ML estimates for known or invented materials.

When a trigonal CaCd2Sb2(0001)/apatite Ca5P3O12F(0001) stack is calculated with ML-r2SCAN+rVV10 with HSE06 band edges, the valence band offset ΔEv (positive if lower in the substrate) is 4.13 eV.
We ran ML-DFT-r2SCAN on the (010) surface of scandium disilicate (P21/c, no. 14) (from the bulk band edges) and found that its VBM depth below vacuum is 7.85 eV.
We ran ML-G0W0 with spin-orbit coupling on BiSbTe4 (Cm, no. 8) and found that its estimated energy gap is 0.39 eV.
We ran ML-DFT-HSE06 on ZnHgSeO (Pna21) and found that its electronic dielectric constant is 6.83.
When non-crystalline Mg0.81Sr0.19O0.6N0.27 is calculated with ML-r2SCAN+rVV10 (remark: a learned potential made the glass), the Young's modulus E is 95 GPa.
When BNbO4 (P21212, no. 18) is calculated with ML-DFT-r2SCAN, the estimated energy gap is 3.00 eV.
We ran ML-r2SCAN on a learned potential's paths on diffusion of interstitial C in Fe3SnC (Pm-3m, no. 221) (path: the easiest) and found that its diffusion energy barrier is 1.11 eV.
We ran an ML model of a learned potential on non-crystalline S42Ge23As17Si11Se7 and found that its dens. is 3.12 g/cm³.
When the PbZr0.25Ti0.75O3/Ca0.5Pb0.5Sn0.5Ti0.5O3 interface, (001) orientation, at the in-plane lattice constant of LaScO3 is calculated with an ML model of a dielectric-dependent hybrid + spin-orbit coupling (remark: this method failed a lab check), the valence band offset ΔEv (positive if lower in the second layer) is 0.00 eV.
When the (010) surface of Nd4O4(BO3)Cl (P21/c) is calculated with ML-DFT-r2SCAN (remark: 4f levels left out), the VBM depth below vacuum is 5.70 eV.
When Mo in Ti at 650 K is calculated with ML-DFT-r2SCAN, the ΔG_seg at grain boundaries is -0.41 eV.
When manganese(II) fluoride (R-3m, no. 166) is calculated with ML-r2SCAN+U+rVV10 and HSE06, the static k value is 7.8.
When monolayer Bi2Te3 on PdTe2 is calculated with ML-r2SCAN+rVV10, the unrelaxed interfacial cleavage energy is 0.30 J m-2.
When the In0.1875Ga0.8125As0.8125P0.1875/InAsP (P content 93.75%) interface, (001) orientation, at the in-plane lattice constant of GaAs is calculated with ML-HSE06 + spin-orbit coupling (remark: this method failed a lab check), the conduction band offset ΔEc (positive if lower in the first layer) is -0.09 eV.
When YSc2Nb9Te9 (Pmm2, no. 25) is calculated with ML-r2SCAN+rVV10, the free-carrier plasma frequency is 1.77 eV.
We ran ML-r2SCAN+rVV10 with HSE06 band edges on a Bi(01-12) contact to monolayer TiS3 (remark: this method failed a lab check) and found that its Schottky barrier Φn is 0.24 eV.